Formula, Symmetry, Functional, Estimated E_gap [eV]
CrHf2N2, "I4/mmm, No. 139", ML-LDA, 0.00